# Surrogate-model predictions for materials that may not exist (not calculations)

Ba5LaIn3Ir2O13 in P4/mmm, no. 123 by ML-r²SCAN+U -> largest spin magnetic moment in an atom-centered sphere 0.5 Bohr magnetons